Estimates for ideal, clean interfaces

Task: estimate the ML-predicted r²SCAN+rVV10 result for a film of P41212 SiO2 (001) on I4/mmm Ba2PbO4 (001).
Answer: work of interfacial separation 1.8 J/m2

Task: estimate the ML-predicted r²SCAN+rVV10 result for the Ru (0001)–Ti-terminated Ti5Si3 (0001) (Mn5Si3 structure) interface (remark: this method has passed no lab check, and failed one on pairs that react).
Answer: work of separation (WoS) 4.8 J/m2

Q: What does ML-predicted r²SCAN+rVV10 give for a film of Imm2 Cu2SnTe3 (010) on P6222 NbSi2 (0001)?
A: The work of interfacial separation is 1.6 J/m2.

Task: estimate the ML-predicted r²SCAN+rVV10 result for a film of I4/mcm Mo5Ge3 (101) on I4/mmm TiGa3 (112).
Answer: work of interfacial separation 3.3 J/m2

Q: What does ML-predicted r²SCAN+rVV10 give for a film of I4/mcm Zr2Ni (110) on P-3m1 Sc2C (10-10)?
A: The work of interfacial separation is 2.7 J/m2.

Task: estimate the ML-predicted r²SCAN+rVV10 result for Pnma K2SO4(100) on R-3 CrCl3(0001).
Answer: work of interfacial separation 0.2 J/m2

Q: What does ML-predicted r²SCAN+rVV10 give for a film of Fm-3m NbN (100) on Fm-3m CaSe (100) (remark: this method failed a lab check: work of separation)?
A: The work of interfacial separation is 0.7 J/m2.

Q: What does ML-predicted r²SCAN+rVV10 give for a film of Pm-3m TiIr3 (110) on P63/mmc V2AlC (0001)?
A: The work of interfacial separation is 5.8 J/m2.

Q: What does ML-predicted r²SCAN+rVV10 give for C2/m NbSb2(20-1) on P4/nmm LaSF(001) (remark: this method failed a lab check: work of separation)?
A: The work of interfacial separation is 0.5 J/m2.

Q: What does ML-predicted r²SCAN+rVV10 give for a film of P63/mmc Ru (10-10) on R3m MoS2 (0001) (remark: this method failed a lab check: work of separation)?
A: The work of interfacial separation is 1.7 J/m2.

Task: estimate the ML-predicted r²SCAN+rVV10 result for a film of Fm-3m Cu (100) on P63/mmc AuSn (10-11).
Answer: work of interfacial separation 2.3 J/m2

Q: What does ML-predicted r²SCAN+rVV10 give for the Ca (001)–Ga2O3 (0001) (corundum structure) interface (remark: this method failed a lab check: a work of adhesion's change between two substrates)?
A: The work of separation (WoS) is 2.6 J/m2.